Surrogate-model predictions

crystal, symmetry, case, method, result
bulk 2H-MoS2, -, interstitial C atom paired with Si substituting for Mo at nearest-neighbour distance, ML-predicted HSE06, neutral-state association energy 3.45 eV
α-Al2O3, -, nearest-neighbor pair of a titanium atom occupying an aluminum site and indium at an aluminum site, ML-estimated HSE06, charge-conserving binding energy for In_Al(0) + Ti_Al(+1) → In_Al–Ti_Al(+1) 0.07 eV
β-Ga2O3, C2/m, C_O-V_Ga pair, ML-predicted HSE06, pair binding energy at total charge +5 6.91 eV
α-quartz SiO2, -, niobium atom occupying a silicon site next to strontium on the silicon site, ML-predicted HSE06, binding energy of the +2 complex 0.43 eV
MgO, Fm-3m, first-neighbour pair formed by interstitial H and an interstitial H atom, estimated HSE06, association energy for H_i(-1) + H_i(+1) → H_i–H_i(0) 2.08 eV
silicon, -, Ag_Si substitutional defect immediately neighbouring the Se_Si substitutional defect, estimated HSE06, binding energy (positive if they attract) (between neutral defects) 2.24 eV
wurtzite ZnO, -, interstitial Mn atom and one Na atom in an interstitial position side by side, ML-estimated HSE06, binding energy (attraction positive) for Mn_i(+2) + Na_i(+1) → Mn_i–Na_i(+3) -0.77 eV
zinc-blende GaP, -, Te on P's site next to Te on P's site, ML-estimated HSE06, energy gain upon Te_P(+1) + Te_P(+1) → Te_P–Te_P(+2) -0.41 eV